Machine-learning estimates, not calculations

Q: What does ML-predicted HSE06 hybrid DFT give for the manganese–phosphorus complex (Mnᵢ–P_Al) in θ-aluminum oxide in C2/m, monoclinic (remark: shallow levels aren't counted)?
A: The (-1/0) defect level below the bottom of the conduction band is 1.44 eV.